# Machine-learning estimates for possibly hypothetical materials (not first-principles results)

With ML-HSE06, we obtain for Ge2MoO6 (#60) an estimated band gap of 1.67 eV.
With ML-HSE06, we obtain for ZnAg5F8 (#82) an estimated band gap of 0.57 eV.
With ML-r2SCAN, we obtain for Sc2MgGa3 (Fmmm) a plasma frequency of 3.76 eV.
Calculations on MoNb3Ta (#8) with ML-r2SCAN yield a plasma frequency of 6.54 eV.
Calculations on the BP (110)–IrGe interface with ML-r2SCAN yield an interface energy of 1.44 J/m².
Calculations on Sn_As in CoAs3 (#204) with ML-HSE06 (remark: further charges may be stable) yield a transition level above valence band (0/-1) of 0.00 eV.
Calculations on BiCs2Sb (#13) with ML-r2SCAN yield a static permittivity of 11.7.
Calculations on TiH23C26N3O5 (#5) with ML-r²SCAN+rVV10 yield a hole mass of 10.3 m_e.
With ML-r²SCAN on a learned potential's paths, we obtain for Sr diffusion via vacancies in Sr5CSb3 (#193) (path: the easiest) a migration barrier of 0.79 eV.
With ML-r²SCAN+rVV10 with HSE06 band edges, we obtain for P63/mmc Ti2AlC(0001) on R-3m CuAlO2(01-12) (remark: this method failed a lab check) an electron barrier of 1.35 eV.
With ML-r²SCAN+rVV10, we obtain for melt-quenched amorphous Ge31Sb21Se48 (remark: a learned potential made the glass) a Young's modulus of 26.1 GPa.
Calculations on CaAl4O7 (100) (C2/c) on Rb2SnCl6 (100) (Fm-3m) with ML-r²SCAN+rVV10 with HSE06 band edges yield a valence offset (film less substrate) of 0.32 eV.